Machine-learning estimates, not calculations

crystal & symmetry & system & functional & result \\
\hline
monoclinic HfO2 & P21/c & zirconium in place of one hafnium atom next to an extra, interstitial sodium atom & ML-estimated HSE06 & binding energy (positive if they attract) (between neutral defects) 0.33 eV \\
4H-SiC & - & Se-on-C substitution with Sc on the Si sublattice as its nearest neighbour & estimated HSE06 & binding energy with the Fermi level at mid-gap 1.48 eV \\